Estimates for ideal, clean interfaces

Pnma Pt3Ge2(101)/I4/mmm TaNi2(110) by ML-predicted r2SCAN+rVV10 -> work of separation per unit area 3.39 J/m2
Pa-3 CuS2(110)/P63/mmc InGaO3(0001) by ML-predicted r2SCAN+rVV10 (remark: this method failed a lab check: work of separation) -> work of separation per unit area 0.81 J/m2
P63/mmc Ti(10-10)/R-3m Sb2Te2Se(0001) by ML-predicted r2SCAN+rVV10 (remark: this method failed a lab check: work of separation) -> work of separation per unit area 2.73 J/m2
R-3m Ge4As2Te7(0001)/R-3 CrBr3(0001) by ML-predicted r2SCAN+rVV10 -> work of separation per unit area 0.23 J/m2
Pnma SrRuO3(010)/Fm-3m Cu(110) by ML-predicted r2SCAN+rVV10 -> work of separation per unit area 2.3 J/m2
P63/mmc LiO(0001) on R-3c LaAlO3(0001) by ML-predicted r2SCAN+rVV10 -> work of separation per unit area 1.23 J/m2
P-6m2 MoP(10-10)/I4/mcm Co2B(211) by ML-predicted r2SCAN+rVV10 -> work of separation per unit area 3.83 J/m2
F-43m BN(110)/P63mc ZnS(10-10) [4H polytype] by ML-predicted r2SCAN+rVV10 -> work of separation per unit area 0.54 J/m2
P-6m2 WN(0001) on Cmcm NiB(111) by ML-predicted r2SCAN+rVV10 -> work of separation per unit area 5.63 J/m2
P-43m Cu3NbS4(100)/Fm-3m MgS(100) by ML-predicted r2SCAN+rVV10 -> work of separation per unit area 0.85 J/m2
P4/nmm BaZrN2(001)/F-43m CdSe(110) by ML-predicted r2SCAN+rVV10 -> work of separation per unit area 0.77 J/m2
Fm-3m Th(110)/P42/nmc HfO2(100) by ML-predicted r2SCAN+rVV10 (remark: this method failed a lab check: work of separation) -> work of separation per unit area 2.41 J/m2